Estimates, from a fitted model

# ML-estimated optical refractive index; ML-estimated highest phonon frequency [cm^-1]; ML-estimated Debye temperature θ_D [kelvin]
Cs2MnBi2O6 (space group R-3m) | 2.12, 690, 197
H12O14Se2Tl2Zn | 1.64, 2700, 234
TlK3I4 | 1.85, 100, 117
SnNaF6 | 1.34, 620, 233
CaIF (space group P4/nmm) | 1.85, 350, 207
Yb2NCl3 | 1.95, 450, 218
BiTi2CsO6 | 2.30, 830, 339
NaRb5SO4 | 1.63, 740, 209
Rb3FeAs6C6 | 2.39, 1400, 182
SrH2O2 | 1.58, 3900, 337
BaBr2H12O6 | 1.58, 3400, 261
BiAuF6 | 1.73, 590, 174
P2H8SnF6 | 1.51, 2300, 227
Mg0.029Hf0.029Al0.9043Ga0.0377N | 2.15, 820, 850
WSrSiO5 | 1.50, 1000, 445
Cu2Sm2S5 | 3.14, 350, 294
Zn2TiH2O5 | 1.85, 2300, 398
O2H8PdBr6 | 1.85, 2600, 164
VH6NO4 | 1.73, 3100, 379
CdCuRbNa6Cl11 | 1.58, 310, 235
Cs0.2Rb0.8NiCl3 | 1.70, 330, 193
Au2MnF8 | 1.78, 650, 188
Na2ZnC2O6 | 1.61, 1500, 442
Bi2LaBrO4 | 2.35, 510, 265